Compound	Space group	Theory	Remark	Result
AuAl2 (111)/single-layer SnO contact	-	ML-r²SCAN+rVV10 with HSE06 band edges	this method failed a lab check	electron barrier 1.62 eV
tetragonal CsLi3Al2H10	P-421c, tetragonal	ML-HSE06	-	electronic permittivity 3.12
non-crystalline B0.71Al0.15La0.14Ox	-	ML-r²SCAN+rVV10	a learned potential made the glass	Young's modulus 57 GPa
Amm2 BaTiO3(010) on Pmc21 InGaN2(010) [wurtzite (10-10)]	-	ML-r²SCAN+rVV10	this method failed a lab check	work of separation 1.29 J/m²